Estimated by a model fitted to DFT

- Fm-3m Rh(111) on P-62m Pd2Si(0001): ML-r2SCAN+rVV10 work of separation 3.91 J/m²
- AgMg(110)/Ta2O5(100) interface: ML-r2SCAN+rVV10 (remark: this method failed a lab check: a work of adhesion's change between two substrates) work of separation 1.13 J/m²
- P-3m1 Sb2Te(0001) on R-3m KErTe2(0001): ML-r2SCAN+rVV10 (remark: this method failed a lab check: work of separation) work of separation 0.26 J/m²
- orthorhombic FeAl3Si2(110)/tetragonal CuAl2(110): ML-r2SCAN+rVV10 work of separation 2.56 J/m²